| Crystal | Space group | Case | Functional | Remark | Result |
|---|---|---|---|---|---|
| NaTi2GaNi6N3 | Pmm2, #25 | - | ML-r²SCAN | - | shear modulus 66 GPa |
| MgZnSb4 | Pmn21, #31 | - | ML-HSEsol | without LO-TO splitting | highest optical phonon frequency at Γ 257 cm⁻¹ |
| C12H10F2O3 | P-1 | - | ML-r2SCAN+rVV10 | - | m_e* 7.8 m_0 |
| In0.3125Al0.3125Ga0.375N/Mg0.3125Cd0.1875Zn0.5O, strained to ZnO (0001) | - | - | ML-HSE06 + SOC | this method failed a lab check | conduction band discontinuity ΔE_c (positive if higher in Mg0.3125Cd0.1875Zn0.5O) 0.05 eV |
| TaSiAl2 | Cmcm, #63 | - | ML-r²SCAN | - | estimated electronic band gap 0.00 eV |
| strontium bismuth tantalate (SrBi2Ta2O9) | Cmc21, #36 | - | ML-r²SCAN | - | high-frequency dielectric constant ε_∞ 5.11 |
| Ta2PdRuSn2 | I-42d | - | ML-r²SCAN | - | estimated electronic band gap 0.86 eV |
| AgAlGeS4 | I-4, #82 | - | ML-HSE06, on the structure from r2SCAN+rVV10 | - | ε_∞ (HSE06) 5.18 |
| SbO(AsO4) | P212121, #19 | C substituting for As (C_As) | ML-HSE | further charges may be stable | trap level E_t − E_v (−1/0) 1.49 eV |
| In21N12Cl2O6F7 | R3 | - | ML-r2SCAN+rVV10 | - | m_e* 0.37 m_0 |
| B7AsO12 | P21/c, #14 | - | ML-r2SCANh | - | ε_s 4.41 |
| CaSi7N10 | Pc, #7 | - | ML-r²SCAN | - | m_e* 0.55 m_0 |
| InxAl1−xP (x = 0.75)/In0.9375Ga0.0625As0.875P0.125, strained to In0.625Ga0.375As (001) | - | - | ML-HSE06 + SOC | this method failed a lab check | valence band discontinuity ΔE_v (positive if higher in In0.75Al0.25P) -0.48 eV |
| RbMoO2F3 | Imma, #74 | (101) surface plane, from the bulk band edges | ML-r²SCAN | - | ionization potential (IP) 7.45 eV |
| Sr2P2Se6 | P21/c, #14 | - | ML-r2SCAN+rVV10 | - | bulk modulus K 31.7 GPa |
| C4H2Cl2N2O3 | P212121, #19 | - | ML-r2SCAN+rVV10 | - | m_e* 9.0 m_0 |
| Ca3BaSe4 | Pmm2, #25 | V_Ca migration, ion charge: 2, path: the easiest | ML-r2SCAN+rVV10 on a learned potential's paths | - | migration energy 1.36 eV |
| β-Y2S3/β-(AlxGa1−x)2O3 (x = 0.625), strained to β-Ga2O3 (−201) | - | - | an ML model of a dielectric-dependent hybrid + SOC | this method failed a lab check | valence band discontinuity ΔE_v (positive if higher in β-Y2S3) 0.49 eV |
| (NO2)Te2F13 | P-1 | (011) surface | ML-r2SCAN+rVV10 | - | surface energy γ 0.13 J/m^2 |
| β-Ga2O3(100) with a MoRh3 overlayer | - | - | ML-r²SCAN | - | specific interfacial energy 2.42 J/m^2 |
| MgHfGa6 | P4/mmm | - | ML-r²SCAN | - | formation enthalpy -0.17 eV/atom |
| Cs4BrClF2 | R3, #146 | - | ML-r2SCAN+rVV10 | - | m_e* 0.44 m_0 |
| Cr2FeGeN | P4/mmm, #123 | - | ML-r²SCAN | - | bulk modulus K 144 GPa |
| Sr16CrSi7O32 | P1 | (101) surface, from the bulk band edges | ML-r²SCAN | - | ionization potential (IP) 4.04 eV |